Approximate values from a learned model for known or invented materials

Calculations on the PbTi3O7(001)/cadmium diarsenide (100) heterojunction with ML-r2SCAN+rVV10 with HSE06 band edges yield a valence offset (film less substrate) of -2.13 eV.
With ML-r2SCAN+rVV10 with HSE06 band edges, we obtain for the rhombohedral alumina(0001)/tetragonal barium titanate (100) heterojunction a valence offset (film less substrate) of -0.64 eV.